ML-r²SCAN gives PtNi2Al (P63/mmc, hexagonal) a shear modulus μ of 81 GPa.
ML-r²SCAN gives Lu(SeO3)I (Pnma, orthorhombic) a shear modulus μ of 20.3 GPa.
ML-r²SCAN+rVV10 gives Ac4S3 (R-3m, rhombohedral) a shear modulus μ of 25.8 GPa.
ML-r²SCAN gives Mg3Cu2Y4 (C2/m, monoclinic) a shear modulus μ of 23.2 GPa.
ML-r²SCAN gives Mg5Zr12Sc8Pd5C10 (Amm2, orthorhombic) a shear modulus μ of 60 GPa.
ML-r²SCAN+U+rVV10 predicts that Cs2MoOCl5 (Cmcm, orthorhombic) has a shear modulus μ of 8.6 GPa.
ML-r²SCAN predicts that La4Y3Ni7SbAs6 (P21/m, monoclinic) has a shear modulus μ of 49.0 GPa.
ML-r²SCAN predicts that Nb5Ge4 (Pnma, orthorhombic) has a shear modulus μ of 72 GPa.